Task: estimate the ML-r2SCAN meta-GGA result for the (101) surface of Rb8Nb6O19 [I4/m].
Answer: ionization potential (IP) 5.20 eV

Q: What does ML-r2SCAN meta-GGA give for the (211) face of tetragonal Li₂BaTe₂ [I4/mmm]?
A: The ionization potential (IP) is 4.54 eV.